Task: estimate the ML-r²SCAN result for orthorhombic Ca4Al3Sn (Pmm2).
Answer: Poisson's ratio ν 0.239

Task: estimate the ML-r²SCAN result for cubic Ti6Cu8Be15 (Fm-3m).
Answer: Poisson's ratio ν 0.205

Q: What does ML-r²SCAN give for Ba3Sr3Sc2Ga2Au (C2)?
A: The Poisson's ratio ν is 0.280.

Q: What does ML-r²SCAN give for rhombohedral Ba5ZnGa5Si2Ge3 (R3m)?
A: The Poisson's ratio ν is 0.212.